Estimates for ideal, clean interfaces

| crystal | method | work of separation per unit area [J m⁻²] |
|---|---|---|
| Pt₂Si (112) deposited on ThIr₅ (10-10) | ML-r2SCAN+rVV10 | 3.54 |
| Mo₃Te₄ (01-12) deposited on TaN (10-10) (P-62m) | ML-r2SCAN+rVV10 | 1.71 |